Surrogate-model predictions

Within ML-predicted HSE06 hybrid DFT, a defect pair of a zirconium monovacancy and nitrogen at the oxygen position (V$_{Zr}$–N$_{O}$) in ordered Hf$_{0.5}$Zr$_{0.5}$O$_{2}$ (space group Pc, monoclinic) (an ordered alloy) is found to have a binding energy of the complex (energy cost of separating the pair) for N$_{O}^{•}$ + V$_{Zr}$′′ ⇌ (N$_{O}$-V$_{Zr}$)′ of 3.78 eV.

Within estimated HSE06 hybrid DFT, a defect pair of beryllium at the carbon position and aluminum at the silicon position (Be$_{C}$–Al$_{Si}$) in 4H-silicon carbide is found to have a binding energy of the complex (energy cost of separating the pair) for Al$_{Si}$′ + Be$_{C}^{×}$ ⇌ (Al$_{Si}$-Be$_{C}$)′ of 0.54 eV.

Within ML-predicted HSE06 hybrid DFT, a defect pair of tin at the aluminum position and calcium at the aluminum position (Sn$_{Al}$–Ca$_{Al}$) in wurtzite aluminum nitride (space group P6$_{3}$mc, hexagonal) is found to have a binding energy of the complex (energy cost of separating the pair) for E$_{F}$ at the VBM of -0.2 eV.

A defect pair of lutetium at the germanium position and beryllium at the germanium position (Lu$_{Ge}$–Be$_{Ge}$) in alpha-quartz germanium dioxide (space group P3$_{1}$21, trigonal) was studied in ML-predicted HSE06 hybrid DFT, where its binding energy of the complex (energy cost of separating the pair) for E$_{F}$ at the CBM equals -1.18 eV.

A defect pair of an iron interstitial defect and a silicon monovacancy (Fe$_{i}$–V$_{Si}$) in alpha-quartz silica was studied in ML-estimated HSE06 hybrid DFT, where its binding energy of the complex (energy cost of separating the pair) for V$_{Si}^{×}$ + Fe$_{i}^{•}$ ⇌ (V$_{Si}$-Fe$_{i}$)$^{•}$ equals 3.98 eV.

A defect pair of manganese at the gallium position and antisite gallium on the zinc sublattice (Mn$_{Ga}$–Ga$_{Zn}$) in IGZO (InGaZnO$_{4}$) (space group P2/m, monoclinic) (an ordered alloy) was studied in surrogate HSE06 hybrid DFT, where its binding energy of the complex (energy cost of separating the pair) for Ga$_{Zn}^{•}$ + Mn$_{Ga}^{•}$ ⇌ (Ga$_{Zn}$-Mn$_{Ga}$)$^{••}$ equals -0.28 eV.

Within estimated HSE06 hybrid DFT, a defect pair of niobium at the copper position and gallium at the oxygen position (Nb$_{Cu}$–Ga$_{O}$) in cuprite cuprous oxide is found to have a binding energy of the complex (energy cost of separating the pair) for Ga$_{O}$′ + Nb$_{Cu}^{••}$ ⇌ (Ga$_{O}$-Nb$_{Cu}$)$^{•}$ of 2.03 eV.

P on Hf's site next to Sr on Hf's site in HfO2 (space group Pca21) was studied in estimated HSE06 hybrid DFT, where its binding energy of the complex (energy cost of separating the pair) for neutral pair from neutral constituents equals 4.3 eV.

Within ML-HSE06 hybrid DFT, a defect pair of germanium at the silicon position and gallium at the silicon position (Ge$_{Si}$–Ga$_{Si}$) in beta-silicon nitride (space group P6$_{3}$/m, hexagonal) is found to have a binding energy of the complex (energy cost of separating the pair) for Ga$_{Si}$′ + Ge$_{Si}$′′ ⇌ (Ga$_{Si}$-Ge$_{Si}$)′′′ of -0.85 eV.

Within ML-HSE06 hybrid DFT, Al on In's site next to interstitial Ni in bixbyite In2O3 (space group Ia-3) is found to have a binding energy of the complex (energy cost of separating the pair) for Al$_{In}^{×}$ + Ni$_{i}^{•}$ ⇌ (Al$_{In}$-Ni$_{i}$)$^{•}$ of 0.37 eV.

Within estimated HSE06 hybrid DFT, a defect pair of a substitutional tellurium dopant and a substitutional palladium dopant (Te$_{Si}$–Pd$_{Si}$) in diamond cubic silicon is found to have a binding energy of the complex (energy cost of separating the pair) for Pd$_{Si}^{×}$ + Te$_{Si}^{••}$ ⇌ (Pd$_{Si}$-Te$_{Si}$)$^{••}$ of 0.85 eV.

Within ML-HSE06 hybrid DFT, Nb on Ga's site next to Ti on Ga's site in zinc-blende GaP (space group F-43m) is found to have a binding energy of the complex (energy cost of separating the pair) for Nb$_{Ga}^{×}$ + Ti$_{Ga}^{×}$ ⇌ (Nb$_{Ga}$-Ti$_{Ga}$)$^{×}$ of 0.2 eV.

Within surrogate HSE06 hybrid DFT, a defect pair of an oxygen interstitial defect and a fluorine interstitial defect (O$_{i}$–F$_{i}$) in zincblende cadmium telluride is found to have a binding energy of the complex (energy cost of separating the pair) for E$_{F}$ at the CBM of 0.26 eV.

Within ML-predicted HSE06 hybrid DFT, a defect pair of a lanthanum monovacancy and titanium at the lanthanum position (V$_{La}$–Ti$_{La}$) in hexagonal lanthanum oxide is found to have a binding energy of the complex (energy cost of separating the pair) for Ti$_{La}^{•}$ + V$_{La}$′ ⇌ (Ti$_{La}$-V$_{La}$)$^{×}$ of 0.78 eV.

A defect pair of a potassium interstitial defect and cadmium at the gallium position (K$_{i}$–Cd$_{Ga}$) in wurtzite gallium nitride was studied in ML-HSE06 hybrid DFT, where its binding energy of the complex (energy cost of separating the pair) for Cd$_{Ga}^{×}$ + K$_{i}^{•}$ ⇌ (Cd$_{Ga}$-K$_{i}$)$^{•}$ equals 0.23 eV.

A defect pair of a substitutional nitrogen dopant and a substitutional iodine dopant (N$_{Ge}$–I$_{Ge}$) in diamond-cubic germanium (space group Fd$\bar{3}$m, cubic) was studied in surrogate HSE06 hybrid DFT, where its binding energy of the complex (energy cost of separating the pair) for I$_{Ge}^{••}$ + N$_{Ge}^{×}$ ⇌ (I$_{Ge}$-N$_{Ge}$)$^{••}$ equals 2.35 eV.

Within ML-estimated HSE06 hybrid DFT, a defect pair of a copper interstitial defect and silicon at the boron position (Cu$_{i}$–Si$_{B}$) in zincblende boron arsenide is found to have a binding energy of the complex (energy cost of separating the pair) for neutral pair from neutral constituents of 0.93 eV.

A defect pair of a hafnium monovacancy and arsenic at the oxygen position (V$_{Hf}$–As$_{O}$) in hafnon (hafnium silicate) was studied in ML-estimated HSE06 hybrid DFT, where its binding energy of the complex (energy cost of separating the pair) for neutral pair from neutral constituents equals 7.58 eV.

Te on O's site next to interstitial F in monoclinic ZrO2 (space group P21/c) was studied in ML-predicted HSE06 hybrid DFT, where its binding energy of the complex (energy cost of separating the pair) for neutral pair from neutral constituents equals 1.64 eV.

Ti on Ce's site next to a vacancy of O in ceria (CeO2) (space group Fm-3m) was studied in surrogate HSE06 hybrid DFT, where its binding energy of the complex (energy cost of separating the pair) for Ti$_{Ce}^{•}$ + V$_{O}^{••}$ ⇌ (Ti$_{Ce}$-V$_{O}$)$^{•••}$ equals 0.5 eV.

Within ML-predicted HSE06 hybrid DFT, a defect pair of a copper interstitial defect and rhenium at the aluminum position (Cu$_{i}$–Re$_{Al}$) in α-alumina (space group R$\bar{3}$c, rhombohedral) is found to have a binding energy of the complex (energy cost of separating the pair) for Re$_{Al}$′′ + Cu$_{i}$′ ⇌ (Re$_{Al}$-Cu$_{i}$)′′′ of 1.25 eV.

Within ML-predicted HSE06 hybrid DFT, a defect pair of sulfur at the oxygen position and hafnium at the titanium position (S$_{O}$–Hf$_{Ti}$) in anatase (titanium dioxide) is found to have a binding energy of the complex (energy cost of separating the pair) for Hf$_{Ti}^{×}$ + S$_{O}^{••}$ ⇌ (Hf$_{Ti}$-S$_{O}$)$^{••}$ of -0.15 eV.

Within ML-estimated HSE06 hybrid DFT, Be on La's site next to Ta on Al's site in rhombohedral LaAlO3 (space group R-3c) is found to have a binding energy of the complex (energy cost of separating the pair) for Be$_{La}$′′ + Ta$_{Al}^{×}$ ⇌ (Be$_{La}$-Ta$_{Al}$)′′ of 1.18 eV.

Within ML-estimated HSE06 hybrid DFT, a defect pair of a nitrogen interstitial defect and a substitutional silicon dopant (N$_{i}$–Si$_{C}$) in diamond (carbon) is found to have a binding energy of the complex (energy cost of separating the pair) for Si$_{C}^{×}$ + N$_{i}$′ ⇌ (Si$_{C}$-N$_{i}$)′ of 0.51 eV.

A defect pair of silicon at the arsenic position and molybdenum at the gallium position (Si$_{As}$–Mo$_{Ga}$) in zincblende gallium arsenide (space group F$\bar{4}$3m, cubic) was studied in ML-predicted HSE06 hybrid DFT, where its binding energy of the complex (energy cost of separating the pair) for Mo$_{Ga}^{••}$ + Si$_{As}$′ ⇌ (Mo$_{Ga}$-Si$_{As}$)$^{•}$ equals 0.85 eV.

A defect pair of a nitrogen interstitial defect and a copper interstitial defect (N$_{i}$–Cu$_{i}$) in zincblende Si$_{0.5}$Ge$_{0.5}$ (space group F$\bar{4}$3m, cubic) (an ordered alloy) was studied in ML-estimated HSE06 hybrid DFT, where its binding energy of the complex (energy cost of separating the pair) for Cu$_{i}^{•}$ + N$_{i}^{×}$ ⇌ (Cu$_{i}$-N$_{i}$)$^{•}$ equals 0.58 eV.

A defect pair of magnesium at the gallium position and silver at the gallium position (Mg$_{Ga}$–Ag$_{Ga}$) in β-gallium oxide (space group C2/m, monoclinic) was studied in surrogate HSE06 hybrid DFT, where its binding energy of the complex (energy cost of separating the pair) for Ag$_{Ga}^{•}$ + Mg$_{Ga}^{×}$ ⇌ (Ag$_{Ga}$-Mg$_{Ga}$)$^{•}$ equals 0.49 eV.

Within ML-HSE06 hybrid DFT, a defect pair of a lithium interstitial defect and indium at the boron position (Li$_{i}$–In$_{B}$) in h-boron nitride is found to have a binding energy of the complex (energy cost of separating the pair) for neutral pair from neutral constituents of 2.07 eV.

A defect pair of a molybdenum monovacancy and lithium at the molybdenum position (V$_{Mo}$–Li$_{Mo}$) in 2H-molybdenum disulfide (space group P6$_{3}$/mmc, hexagonal) was studied in ML-estimated HSE06 hybrid DFT, where its binding energy of the complex (energy cost of separating the pair) for Li$_{Mo}$′′ + V$_{Mo}$′ ⇌ (Li$_{Mo}$-V$_{Mo}$)′′′ equals 1.18 eV.

Na on Mg's site next to Te on O's site in MgO (space group Fm-3m) was studied in ML-estimated HSE06 hybrid DFT, where its binding energy of the complex (energy cost of separating the pair) for Na$_{Mg}$′ + Te$_{O}^{•••}$ ⇌ (Na$_{Mg}$-Te$_{O}$)$^{••}$ equals 1.92 eV.

A defect pair of rhenium at the titanium position and potassium at the strontium position (Re$_{Ti}$–K$_{Sr}$) in tetragonal strontium titanate (space group I4/mcm, tetragonal) was studied in estimated HSE06 hybrid DFT, where its binding energy of the complex (energy cost of separating the pair) for Fermi level at the host's own trapped hole's level equals 0.08 eV.